Machine-learning estimates, not calculations

a 3C-Ag(100)/orthorhombic LaOS(201) junction was studied in ML-r²SCAN+rVV10 (remark: this method failed a lab check: work of separation), where its work of separation equals 0.79 J/m².

Within ML-r²SCAN+rVV10, a tetragonal TiAl(101)/tetragonal Ca3BN3(110) junction (remark: this method failed a lab check: work of separation) is found to have a work of separation of 1.83 J/m².

Within ML-r²SCAN+rVV10, a CaF2-type NiSi2(111)/tetragonal Zr2Ni(110) junction is found to have a work of separation of 3.79 J/m².

Within ML-r²SCAN+rVV10, a hexagonal Mg(0001)/orthorhombic CrB(010) junction is found to have a work of separation of 3.2 J/m².

a cubic V3Ge(110)/trigonal SiO2(01-11) junction was studied in ML-r²SCAN+rVV10 (remark: this method failed a lab check: work of separation), where its work of separation equals 2.77 J/m².

Within ML-r²SCAN+rVV10, a tetragonal NbP(001)/triclinic Mg2V2O7(001) junction (remark: this method failed a lab check: work of separation) is found to have a work of separation of 2.45 J/m².

a bcc Cr(100)/cubic BaMoO3(100) junction was studied in ML-r²SCAN+rVV10, where its work of separation equals 4.03 J/m².

Within ML-r²SCAN+rVV10, a tetragonal Ta2Ni(211)/rhombohedral B6As(10-11) junction (remark: this method failed a lab check: work of separation) is found to have a work of separation of 4.17 J/m².

Pm-3m TiRe(110) on C2/m BiSe2(100) was studied in ML-r²SCAN+rVV10 (remark: this method failed a lab check: work of separation), where its work of separation equals 3.16 J/m².

the Ca(001)/Ta-terminated Ta2AlC(0001) interface was studied in ML-r²SCAN+rVV10 (remark: this method has passed no lab check, and failed one on pairs that react), where its work of separation equals 2.2 J/m².

an orthorhombic Y4C5(110)/MgCu2-type YNi2(100) junction was studied in ML-r²SCAN+rVV10, where its work of separation equals 2.61 J/m².

Within ML-r²SCAN+rVV10, I41/amd ZrSiO4(110) on P42/mnm MgH2(100) is found to have a work of separation of 2.1 J/m².